Task: estimate the ML-DFT (r2SCAN) result for Cu$_{3}$SnO$_{4}$ (Pm, #6).
Answer: bulk modulus 107 GPa